Formula & Symmetry & Functional & Remark & Result \\
\hline
Pt$_{14}$CoAl$_7$Ti$_3$Tb$_7$ & P1, No. 1 & ML-PBEsol + spin-orbit coupling & - & electrical resistivity at 300 K 107 micro-ohm cm \\
ZnS$_{0.3125}$Te$_{0.6875}$/Ge interface grown on AlP$_{0.8125}$Sb$_{0.1875}$(001) & - & ML-HSE06 + spin-orbit coupling & this method failed a lab check & E$_v$(ZnS$_{0.3125}$Te$_{0.6875}$) - E$_v$(Ge) -0.68 eV \\